Estimates for ideal, clean interfaces

{"compound": "film of NaTl-type LiGa(100) on pyrite-type RuSe₂(100)", "method": "surrogate r²SCAN+rVV10", "remark": "this method failed a lab check: work of separation", "work of separation [J/m²]": 1.75}
{"compound": "film of rutile CoF₂(110) on tetragonal MnF₂(110)", "method": "surrogate r²SCAN+rVV10", "work of separation [J/m²]": 1.49}
{"compound": "film of CsCl-type PrCd(100) on tetragonal ZrS(001)", "method": "surrogate r²SCAN+rVV10", "work of separation [J/m²]": 1.4}
{"compound": "film of cubic Co₂MnSi(211) on cubic PbTiO₃(100)", "method": "surrogate r²SCAN+rVV10", "remark": "this method failed a lab check: work of separation", "work of separation [J/m²]": 1.74}
{"compound": "film of hexagonal Pd₂Si(0001) on orthorhombic LaRh(001)", "method": "surrogate r²SCAN+rVV10", "work of separation [J/m²]": 2.84}
{"compound": "film of fcc Au(100) on tetragonal HfSiS(001)", "method": "surrogate r²SCAN+rVV10", "work of separation [J/m²]": 0.84}
{"compound": "film of B2 TbMg(111) on hexagonal Re(0001)", "method": "surrogate r²SCAN+rVV10", "work of separation [J/m²]": 3.15}
{"compound": "film of hexagonal ZrB₂(0001) on 6H SiC(0001)B", "method": "surrogate r²SCAN+rVV10", "remark": "this method failed a lab check: work of separation", "work of separation [J/m²]": 6.19}
{"compound": "film of hexagonal NiSb(10-11) on hexagonal ZnO(0001)A", "method": "surrogate r²SCAN+rVV10", "remark": "this method failed a lab check: work of separation", "work of separation [J/m²]": 1.56}
{"compound": "P6/mmm LaZn5(10-10) on I4/mcm Ni2B(110)", "method": "surrogate r²SCAN+rVV10", "work of separation [J/m²]": 3.84}
{"compound": "film of Heusler Co₂MnGe(110) on fluorite-type PtIn₂(111)", "method": "surrogate r²SCAN+rVV10", "work of separation [J/m²]": 2.16}
{"compound": "CuAu(101) on MoN(10−10) (δ-MoN structure)", "method": "surrogate r²SCAN+rVV10", "remark": "this method has passed no lab check, and failed one on pairs that react", "work of separation [J/m²]": 2.17}
{"compound": "film of Cu(111) on FeB-structured HfSi(111)", "method": "surrogate r²SCAN+rVV10", "remark": "this method has passed no lab check, and failed one on pairs that react", "work of separation [J/m²]": 2.94}
{"compound": "film of orthorhombic YF₃(010) on rhombohedral RbDyO₂(10-14)", "method": "surrogate r²SCAN+rVV10", "work of separation [J/m²]": 0.67}
{"compound": "Pm-3m SrTl(111) on Pnma LaGaO3(110)", "method": "surrogate r²SCAN+rVV10", "remark": "this method failed a lab check: work of separation", "work of separation [J/m²]": 1.27}
{"compound": "film of orthorhombic CuSbS₂(001) on cubic InAs(100)", "method": "surrogate r²SCAN+rVV10", "work of separation [J/m²]": 0.59}
{"compound": "Pnma LaInO3(100) on F-43m AlAs(110)", "method": "surrogate r²SCAN+rVV10", "work of separation [J/m²]": 1.89}
{"compound": "film of orthorhombic OsP₂(010) on trigonal La₂O₃(0001)", "method": "surrogate r²SCAN+rVV10", "work of separation [J/m²]": 1.11}
{"compound": "film of cubic PdCu₃(110) on hexagonal NiAs(10-10)", "method": "surrogate r²SCAN+rVV10", "work of separation [J/m²]": 2.64}
{"compound": "Imma BaAg2(011) on P4/mmm BaNb7O9(001)", "method": "surrogate r²SCAN+rVV10", "work of separation [J/m²]": 1.09}
{"compound": "film of L12 NbRh₃(100) on tetragonal BaTe₃(001)", "method": "surrogate r²SCAN+rVV10", "remark": "this method failed a lab check: work of separation", "work of separation [J/m²]": 2.79}
{"compound": "film of cubic GaSb(111)B on rhombohedral RbLaS₂(0001)", "method": "surrogate r²SCAN+rVV10", "work of separation [J/m²]": 0.47}
{"compound": "film of cubic NaCl(100) on tetragonal LaCuOSe(101)", "method": "surrogate r²SCAN+rVV10", "work of separation [J/m²]": 0.48}
{"compound": "Pnma Ni2Si(001) on I41/amd Sn(100)", "method": "surrogate r²SCAN+rVV10", "work of separation [J/m²]": 2.42}
{"compound": "film of cubic ScPd₃(100) on orthorhombic V₆Si₅(010)", "method": "surrogate r²SCAN+rVV10", "work of separation [J/m²]": 3.87}
{"compound": "film of orthorhombic Co₂Si(100) on L10 MnPt(110)", "method": "surrogate r²SCAN+rVV10", "work of separation [J/m²]": 4.25}
{"compound": "film of cubic HfC(100) on orthorhombic RuB₂(001)", "method": "surrogate r²SCAN+rVV10", "work of separation [J/m²]": 2.54}
{"compound": "film of cubic Si(110) on cubic Xe(110)", "method": "surrogate r²SCAN+rVV10", "work of separation [J/m²]": 0.17}
{"compound": "film of tetragonal TiAl₃(112) on orthorhombic Pd₇Se₄(100)", "method": "surrogate r²SCAN+rVV10", "work of separation [J/m²]": 3.11}
{"compound": "film of L21 Co₂FeAl(100) on half-Heusler ZrCoBi(110)", "method": "surrogate r²SCAN+rVV10", "remark": "this method failed a lab check: work of separation", "work of separation [J/m²]": 3.08}
{"compound": "P-3m1 HfSe2(0001) on R-3c GaF3(0001)", "method": "surrogate r²SCAN+rVV10", "work of separation [J/m²]": 0.12}
{"compound": "film of cubic Sr₃SnO(100) on rhombohedral InF₃(10-14)", "method": "surrogate r²SCAN+rVV10", "remark": "this method failed a lab check: work of separation", "work of separation [J/m²]": 3.01}